Surrogate-model predictions

estimated HSE06 predicts that a nearest-neighbor pair of niobium in place of one tungsten atom and lutetium replacing a tungsten atom in bulk 2H-WS2 has a pair binding energy at total charge -1 of -0.2 eV.
ML-estimated HSE06 gives Mo occupying one In site with one Re atom in place of a host In atom as its nearest neighbour in bixbyite In2O3 (Ia-3) a binding energy associated with Mo_In(+2) + Re_In(+2) → Mo_In–Re_In(+4) of -1.2 eV.
ML-estimated HSE06 gives the nearest-neighbour pair of Ca on the Si sublattice and one S atom in place of a host O atom in α-quartz SiO2 a binding energy (positive if they attract) (between neutral defects) of 3.74 eV.
ML-estimated HSE06 gives Se on S's site next to Si on Mo's site in molybdenite (MoS2) (P63/mmc) (remark: shallow levels aren't counted) a 0/-1 charge-state transition energy above the VBM of 0.32 eV.
surrogate r2SCAN predicts that boron migration by the vacancy mechanism in ZrO2 (P21/c) (monoclinic, on Zr's site, paired with a vacancy of Zr, charge -5) has a migration barrier of 2.01 eV.
ML-r2SCAN predicts that interstitial Fe atoms carrying total charge +4 in TiO2 (I41/amd) (anatase) has a diffusion barrier of 1.01 eV.
ML-predicted HSE06 predicts that K on Al's site next to interstitial H in α-Al2O3 has a pair binding energy (K_Al(0) + H_i(+1) → K_Al–H_i(+1)) of 1.11 eV.
ML-estimated HSE06 predicts that substitutional Bi on the Si sublattice beside Au in place of one Si atom in zinc-blende SiGe (F-43m) (an ordered alloy) (remark: shallow levels aren't counted) has a depth of the +1/0 level below the CBM of 0.96 eV.